Machine-learning estimates, not calculations

- cubic LaNi2 (110) on antiperovskite Sr3BiN (110): ML-estimated r²SCAN+rVV10 (remark: this method failed a lab check: work of separation) separation work 1.64 J/m²
- tetragonal NbAs (001) on 1T-PdTe2 (0001): ML-estimated r²SCAN+rVV10 separation work 2.75 J/m²
- Ti (0001)/B-terminated ScB2 (0001) interface: ML-estimated r²SCAN+rVV10 (remark: this method has passed no lab check, and failed one on pairs that react) ideal work of separation (W_sep) 7.07 J/m²
- cubic CoSi (110) on cubic InAs (110): ML-estimated r²SCAN+rVV10 (remark: this method failed a lab check: work of separation) separation work 1.47 J/m²
- Fd-3m LaRu2(111) on P6/mmm MgB2(0001): ML-estimated r²SCAN+rVV10 separation work 4.55 J/m²
- P21/m TaSe3(001) on F-43m ZnTe(110): ML-estimated r²SCAN+rVV10 (remark: this method failed a lab check: work of separation) separation work 0.27 J/m²
- In (101)/graphite-type C (0001) interface: ML-estimated r²SCAN+rVV10 (remark: this method failed its lab check) ideal work of separation (W_sep) 0.25 J/m²
- cubic FeRh (100) on hexagonal YGa2 (11-20): ML-estimated r²SCAN+rVV10 separation work 3.18 J/m²
- trigonal Ti6O (10-10) on pyrite-type PdSb2 (111): ML-estimated r²SCAN+rVV10 separation work 3.89 J/m²
- Fm-3m Rh(111) on R-3m Sb(01-15): ML-estimated r²SCAN+rVV10 separation work 2.5 J/m²
- cubic ThN (100) on hexagonal LiPd (0001): ML-estimated r²SCAN+rVV10 separation work 3.19 J/m²
- tetragonal TiAl (110) on defect chalcopyrite ZnIn2Se4 (001): ML-estimated r²SCAN+rVV10 (remark: this method failed a lab check: work of separation) separation work 2.02 J/m²